compound, functional, unrelaxed work of separation [J/m²]
monolayer WSSe (S side down) on Cu(110), ML-r2SCAN+rVV10, 1.00
1L HfSe2 in contact with NbSe2, ML-r2SCAN+rVV10, 0.26
1L Sb2Te3 in contact with NiSi2(111), ML-r2SCAN+rVV10, 0.59
monolayer BiOBr on NiTe2, ML-r2SCAN+rVV10, 0.24
1L h-BN in contact with TaC(100), ML-r2SCAN+rVV10, 0.42
1L MoSSe (S side down) in contact with Pb(111), ML-r2SCAN+rVV10, 0.46
1L SnO in contact with PdBi2, ML-r2SCAN+rVV10, 0.25
1L GeS in contact with VSe2, ML-r2SCAN+rVV10, 0.33
1L MoSi2N4 in contact with Bi(0001), ML-r2SCAN+rVV10, 0.24
1L GaSe in contact with HfSiS, ML-r2SCAN+rVV10, 0.27
1L antimonene in contact with Tl(0001), ML-r2SCAN+rVV10, 0.49
1L WSSe (Se side down) in contact with In(001), ML-r2SCAN+rVV10, 0.38
1L InSe in contact with RuAl(110), ML-r2SCAN+rVV10, 2.50
1L GaTe in contact with VN(100), ML-r2SCAN+rVV10, 0.40
1L PdSe2 in contact with RhTe2, ML-r2SCAN+rVV10, 0.33
1L PdSe2 in contact with Os(0001), ML-r2SCAN+rVV10, 3.63
1L PtTe2 in contact with Pt3Sn(111), ML-r2SCAN+rVV10, 1.41
monolayer α-In2Se3 (octahedral In down) on Y(0001), ML-r2SCAN+rVV10, 6.05
1L WSe2 in contact with Au(100), ML-r2SCAN+rVV10, 0.70
1L GeSe in contact with Ag(110), ML-r2SCAN+rVV10, 0.97
1L WS2 in contact with Cu(110), ML-r2SCAN+rVV10, 0.97
1L α-In2Se3 (octahedral In down) in contact with Fe(100), ML-r2SCAN+rVV10, 4.35
monolayer SnSe on Au(100), ML-r2SCAN+rVV10, 1.02
monolayer PtSe2 on Pd(100), ML-r2SCAN+rVV10, 1.79
1L HfS2 in contact with VN(100), ML-r2SCAN+rVV10, 0.75
1L PtSe2 in contact with Ag(111), ML-r2SCAN+rVV10, 0.90
1L h-BN in contact with ZrC(100), ML-r2SCAN+rVV10, 0.36
1L WSi2N4 in contact with IrO2(110), ML-r2SCAN+rVV10, 0.55
1L PtSe2 in contact with Td-WTe2, ML-r2SCAN+rVV10, 0.27
monolayer WSi2N4 on 1T-TaS2, ML-r2SCAN+rVV10, 0.32
monolayer HfSe2 on Ir(111), ML-r2SCAN+rVV10, 1.15
1L MoSi2N4 in contact with AuAl2(111), ML-r2SCAN+rVV10, 0.30